Calculated results with some random noise added

A complex of a single Zr atom replacing Si and one Zr atom in place of a host Si atom at nearest-neighbour separation in α-quartz SiO2 was studied in approximate HSE06, where its transition level above valence band (+1/0) equals 0.73 eV.
Within approximate HSE06, Sc on Al's site next to Si on Al's site in wurtzite AlN is found to have a transition level for 0/-1 relative to the VBM of 5.3 eV.
Within approximate HSE06, a complex of Si on the Hf site and an O atom at an interstitial site in monoclinic HfO2 (P21/c) is found to have a transition level above valence band (+2/+1) of 1 eV.
Within approximate HSE06, titanium substituting for zirconium beside a magnesium atom occupying a zirconium site in monoclinic ZrO2 (remark: the host may rearrange around Mg_Zr–Ti_Zr(+1)) is found to have a ε(+1/0) − E_V of 0.06 eV.